Rough figures, taken from calculations and perturbed at random

HfZrO4 (Pc), La-on-Hf substitution with Mg on the Hf sublattice as its nearest neighbour, an ordered alloy | approximate HSE06 (remark: the host may rearrange around Mg_Hf(+1); a lower state of Mg_Hf(+1) may be missing) | reaction energy gain for La_Hf(-1) + Mg_Hf(+1) → La_Hf–Mg_Hf(0) 1.53 eV